Machine-learning estimates for materials that may not exist

| formula | space group | theory | maximum Drude plasma frequency [eV] |
|---|---|---|---|
| Sr3LaZr2As6 | #12 | ML-r2SCAN+rVV10 | 2.69 |